1. SrCoN3 (No. 12): ML-r2SCAN shifted to the HSE06 gap predicted onset above band gap 0.124 eV
2. GaGeI3 (P-31m): ML-r2SCAN shifted to the HSE06 gap predicted onset above band gap 0.285 eV
3. GaMnO3 (P-31m): ML-r2SCAN shifted to the HSE06 gap predicted onset above band gap 0.155 eV
4. ZnAg2F12 (No. 115): ML-r2SCAN+rVV10 shifted to the HSE06 gap predicted onset above band gap 0.383 eV
5. LaPu2GaO8 (No. 2): ML-r2SCAN shifted to the HSE06 gap predicted onset above band gap 0.115 eV
6. CaCoSi2AuO8 (No. 1): ML-r2SCAN shifted to the HSE06 gap predicted onset above band gap 0.063 eV
7. NaSrSiO3(OH) (No. 13): ML-r2SCAN shifted to the HSE06 gap predicted onset above band gap 0.659 eV
8. Rb2LiRuCl6 (P-3m1): ML-r2SCAN+rVV10 shifted to the HSE06 gap predicted onset above band gap 0.148 eV
9. Pr2O2Te (No. 139): ML-r2SCAN shifted to the HSE06 gap (remark: 4f levels left out) predicted onset above band gap 0.666 eV
10. BaSr2WN4 (No. 61): ML-r2SCAN shifted to the HSE06 gap predicted onset above band gap 0.122 eV
11. Bi3NbO7 (Cmcm): ML-r2SCAN shifted to the HSE06 gap predicted onset above band gap 0.408 eV
12. HfZnGa6O12 (No. 2): ML-r2SCAN shifted to the HSE06 gap predicted onset above band gap 0.206 eV
13. TaOIBrCl (No. 5): ML-r2SCAN+rVV10 shifted to the HSE06 gap predicted onset above band gap 0.149 eV
14. CsCeTe4 (Pmmn): ML-r2SCAN+rVV10 shifted to the HSE06 gap predicted onset above band gap 0.514 eV
15. Ti12O23(O2) (No. 12): ML-r2SCAN shifted to the HSE06 gap predicted onset above band gap 0.343 eV
16. Cs3Sb2Br6F3 (No. 164): ML-r2SCAN+rVV10 shifted to the HSE06 gap predicted onset above band gap 0.129 eV
17. BiMnSe2Cl (No. 62): ML-r2SCAN shifted to the HSE06 gap predicted onset above band gap 0.282 eV
18. RbMnF4 (No. 14): ML-r2SCAN+U shifted to the HSE06 gap predicted onset above band gap 0.125 eV
19. Y2CuO4 (No. 139): ML-r2SCAN+U shifted to the HSE06 gap predicted onset above band gap 0.842 eV
20. Bi3(Te2O5)(TeO3)3F (No. 4): ML-r2SCAN shifted to the HSE06 gap predicted onset above band gap 0.083 eV
21. Sc2MoO6 (No. 136): ML-r2SCAN shifted to the HSE06 gap predicted onset above band gap 0.402 eV
22. CsCeAuTe3 (No. 35): ML-r2SCAN+rVV10 shifted to the HSE06 gap predicted onset above band gap 0.248 eV
23. Rb5Na2InI2O10 (No. 15): ML-r2SCAN shifted to the HSE06 gap predicted onset above band gap 0.359 eV
24. Y3BS6 (No. 36): ML-r2SCAN shifted to the HSE06 gap predicted onset above band gap 0.250 eV